Values estimated by a neural network for materials that may not exist (not first-principles results).

a-Ni51Fe24Nb5B20
functional: ML-r2SCAN
remark: a learned potential made the glass
E_form: -0.1 eV per atom

non-crystalline Hf0.88Sr0.12O0.77N0.74
functional: ML-r2SCAN+rVV10
remark: a learned potential made the glass
E_form: -2.7 eV per atom

amorphous Al39Hf26Si24Nb11 oxynitride with 79% N
functional: ML-r2SCAN+rVV10
remark: a learned potential made the glass
E_form: -1.7 eV per atom

non-crystalline La28Te16S56
functional: ML-r2SCAN+rVV10
remark: a learned potential made the glass
E_form: -1.4 eV per atom

non-crystalline 41.8B2O3·36.9MgO·21.3SiO2
functional: ML-r2SCAN+rVV10
remark: a learned potential made the glass
E_form: -2.7 eV per atom

amorphous Zr63Hf31Sr6 oxide
functional: ML-r2SCAN+rVV10
remark: a learned potential made the glass
E_form: -3.7 eV per atom

non-crystalline 83B2O3·10Al2O3·7Nb2O5
functional: ML-r2SCAN+rVV10
remark: a learned potential made the glass
E_form: -2.6 eV per atom

non-crystalline 52TiO2·48HfO2
functional: ML-r2SCAN+rVV10
remark: a learned potential made the glass
E_form: -3.5 eV per atom

non-crystalline Si91N9 (2.335 g/cm3)
functional: ML-r2SCAN+rVV10
remark: a learned potential made the glass
E_form: 0.1 eV per atom

amorphous As10Nb13Se77
functional: ML-r2SCAN+rVV10
remark: a learned potential made the glass
E_form: -0.2 eV per atom

amorphous Zr67Ba19Al14 oxide
functional: ML-r2SCAN+rVV10
remark: a learned potential made the glass
E_form: -3.6 eV per atom

non-crystalline 59.6Sc2O3·32.7Ta2O5·7.7BaO
functional: ML-r2SCAN+rVV10
remark: a learned potential made the glass
E_form: -3.5 eV per atom

amorphous S53Sn47 oxide
functional: ML-r2SCAN+rVV10
remark: a learned potential made the glass
E_form: -1.8 eV per atom

amorphous Zn43In28Sn23Ni6 oxide
functional: ML-r2SCAN+rVV10
remark: a learned potential made the glass
E_form: -1.7 eV per atom

non-crystalline Nb6B9C85
functional: ML-r2SCAN
remark: a learned potential made the glass
E_form: 0.3 eV per atom

amorphous Cu50K50
functional: ML-r2SCAN
remark: a learned potential made the glass
E_form: 0.1 eV per atom

amorphous Ag9Si35Te56
functional: ML-r2SCAN+rVV10
remark: a learned potential made the glass
E_form: 0.1 eV per atom

non-crystalline Al0.51Zr0.49O0.801N0.629
functional: ML-r2SCAN+rVV10
remark: a learned potential made the glass
E_form: -2.5 eV per atom

amorphous C23H38Si39 at 1.772 g/cm³
functional: ML-r2SCAN+rVV10
remark: a learned potential made the glass
E_form: 0.1 eV per atom

non-crystalline 66.7SiO2·19.3P2O5·14Al2O3
functional: ML-r2SCAN+rVV10
remark: a learned potential made the glass
E_form: -2.8 eV per atom

non-crystalline Si78B15O7 (2.451 g/cm3)
functional: ML-r2SCAN+rVV10
remark: a learned potential made the glass
E_form: 0.0 eV per atom

non-crystalline Ge21As10Se69
functional: ML-r2SCAN+rVV10
remark: a learned potential made the glass
E_form: -0.1 eV per atom

non-crystalline 58.6Nb2O5·21.6Bi2O3·19.8TiO2
functional: ML-r2SCAN+rVV10
remark: a learned potential made the glass
E_form: -2.6 eV per atom

non-crystalline (In2O3)0.37(SnO2)0.519(Ga2O3)0.111
functional: ML-r2SCAN+rVV10
remark: a learned potential made the glass
E_form: -1.8 eV per atom

amorphous Al58Y23Hf19 oxide
functional: ML-r2SCAN+rVV10
remark: a learned potential made the glass
E_form: -3.5 eV per atom

amorphous Al84P16 oxide
functional: ML-r2SCAN+rVV10
remark: a learned potential made the glass
E_form: -3.1 eV per atom

a-Fe78Cr8B14
functional: ML-r2SCAN
remark: a learned potential made the glass
E_form: 0.1 eV per atom

non-crystalline P57N43 (2.518 g/cm3)
functional: ML-r2SCAN+rVV10
remark: a learned potential made the glass
E_form: -0.4 eV per atom

amorphous Ta69Mo13Te9Hf9 oxide
functional: ML-r2SCAN+rVV10
remark: a learned potential made the glass
E_form: -2.8 eV per atom

amorphous Sr58Si32Fe10 oxynitride with 17% N
functional: ML-r2SCAN+rVV10
remark: a learned potential made the glass
E_form: -2.8 eV per atom

non-crystalline Si0.8Mg0.13B0.07O0.319N1.011
functional: ML-r2SCAN+rVV10
remark: a learned potential made the glass
E_form: -1.5 eV per atom

a-Na41Ta29Cu15Al15
functional: ML-r2SCAN
remark: a learned potential made the glass
E_form: 0.1 eV per atom